Se$_{0.39}$Sb$_{0.38}$As$_{0.23}$ glass by ML-r²SCAN+rVV10 (remark: a learned potential made the glass) → Young's modulus (Y) 22.5 GPa